Rough figures, taken from calculations and perturbed at random

{"compound": "monoclinic ZrO2", "system": "Ga_Zr–F_O", "method": "approximate HSE06 hybrid DFT", "remark": "the host may rearrange around F_O–Ga_Zr(+2)", "transition level above valence band (+2/+1) [eV]": 0.25}
{"compound": "4H-SiC", "system": "Ge_Si–As_Si", "method": "approximate HSE06 hybrid DFT", "binding energy (positive if they attract) (As_Si(+1) + Ge_Si(0) → As_Si–Ge_Si(+1)) [eV]": 0.12}
{"compound": "zinc-blende SiGe", "space_group": "F-43m", "system": "P on Ge's site next to a vacancy of Si, an ordered alloy", "method": "approximate HSE06 hybrid DFT", "binding energy (positive if they attract) (Fermi level at the valence band's top) [eV]": 0.6}
{"compound": "rhombohedral YOF", "system": "diffusion of interstitial beryllium, charge state +2", "method": "approximate r2SCAN meta-GGA", "migration barrier (within the (0 0 1) plane) [eV]": 0.96}
{"compound": "wurtzite ZnO", "space_group": "P63mc", "system": "Ag on Zn's site next to a vacancy of O", "method": "approximate HSE06 hybrid DFT", "transition level above valence band (+1/-1) [eV]": 1.61}
{"compound": "AlN", "space_group": "P63mc", "system": "C migration by the interstitial mechanism, wurtzite, charge +2", "method": "approximate HSE06 hybrid DFT", "migration barrier (within the (0 0 1) plane) [eV]": 1.51}
{"compound": "monoclinic HfO2", "space_group": "P21/c", "system": "Si_Hf–In_Hf", "method": "approximate HSE06 hybrid DFT", "transition level above valence band (0/-1) [eV]": 0.73}
{"compound": "θ-Al2O3", "system": "diffusion of interstitial hydrogen, charge state -1", "method": "approximate HSE06 hybrid DFT", "migration barrier (along [0 1 0]) [eV]": 1.54}
{"compound": "β-Ga2O3", "space_group": "C2/m", "system": "Zn_Ga–Li_Ga", "method": "approximate HSE06 hybrid DFT", "transition level above valence band (-2/-3) [eV]": 1.65}
{"compound": "GaN", "system": "V_N–P_N", "method": "approximate HSE06 hybrid DFT", "binding energy (positive if they attract) (P_N(0) + v_N(-1) → P_N–v_N(-1)) [eV]": 0.84}
{"compound": "GeO2", "space_group": "P3121", "system": "C migration by the interstitial mechanism, α-quartz, charge 0", "method": "approximate HSE06 hybrid DFT", "migration barrier (along [0 0 1]) [eV]": 2.59}
{"compound": "CaF2", "space_group": "Fm-3m", "system": "Y_Ca–Na_Ca", "method": "approximate HSE06 hybrid DFT", "binding energy (positive if they attract) (Na_Ca(-1) + Y_Ca(+1) → Na_Ca–Y_Ca(0)) [eV]": -0.26}
{"compound": "hexagonal La2O3", "space_group": "P-3m1", "system": "Y_La–Al_La", "method": "approximate HSE06 hybrid DFT", "binding energy (positive if they attract) (Al_La(0) + Y_La(0) → Al_La–Y_La(0)) [eV]": 0.43}
{"compound": "diamond cubic Si", "space_group": "Fd-3m", "system": "N on Si's site next to Pt on Si's site", "method": "approximate HSE06 hybrid DFT", "remark": "N_Si–Pt_Si(-1) has rearranged away from the named sites", "binding energy (positive if they attract) (N_Si(0) + Pt_Si(-1) → N_Si–Pt_Si(-1)) [eV]": 1.83}
{"compound": "quartz (SiO2)", "space_group": "P3221", "system": "Zr_Si–F_O", "method": "approximate HSE06 hybrid DFT", "transition level above valence band (+1/-1) [eV]": 4.72}
{"compound": "zinc blende ZnS", "system": "diffusion of interstitial potassium, charge state +1", "method": "approximate HSE06 hybrid DFT", "remark": "The lowest form's or the saddle's largest moves, in the smaller cell and then in HSE06, add up to over 0.8 Å, so HSE06's value is less sure", "migration barrier (in all three dimensions) [eV]": 0.39}